Values estimated by a neural network for materials that may not exist

* NiCoGaO4 (space group P4122): ML-r²SCAN ΔE_f -1.57 eV per atom
* monoclinic C10H18N2P7 (space group Pc, #7): ML-r2SCAN+rVV10 ΔE_f -0.07 eV per atom
* monoclinic Sr2PtGa2 (space group C2/m, #12): ML-r²SCAN ΔE_f -0.71 eV per atom
* orthorhombic ScInGe (space group Cmcm, #63): ML-r²SCAN ΔE_f -0.52 eV per atom
* CoIn15O24 (space group C2): ML-HSE06 ΔE_f -1.62 eV per atom
* Hf2Mg2Cu8PPd8 (space group P3m1): ML-r²SCAN ΔE_f -0.44 eV per atom
* monoclinic Cu3HgMnAsO6 (space group C2, #5): ML-r2SCAN+U ΔE_f -1.03 eV per atom
* orthorhombic Mn3FeIr2 (space group Amm2, #38): ML-r²SCAN ΔE_f -0.29 eV per atom